At the ML-r2SCAN+rVV10 level, Au1 Ba1 La1 Te3 in Cmcm shows a single-crystal elastic constant C11 of 80 GPa.

According to ML-DFT-r2SCAN, CrTaGaC in P-3m1 has a single-crystal elastic constant C11 of 311 GPa.

According to ML-r2SCAN+U, Nb3 O11 Ti2 Zn1 in P-1 has a single-crystal elastic constant C11 of 283 GPa.

At the ML-DFT-r2SCAN level, Bi2Ga4O9 in Cmmm shows a single-crystal elastic constant C11 of 212 GPa.

At the ML-DFT-r2SCAN level, Ir2 Mn1 V1 in Cmcm shows a single-crystal elastic constant C11 of 396 GPa.

At the ML-DFT-r2SCAN level, CrNi6La in R3 shows a single-crystal elastic constant C11 of 214 GPa.

At the ML-r2SCAN+rVV10 level, Ag1 Ca1 Cr1 Te3 in P2_1/m shows a single-crystal elastic constant C11 of 64 GPa.

According to ML-DFT-r2SCAN, Zr5Ge6 in Cmmm has a single-crystal elastic constant C11 of 210 GPa.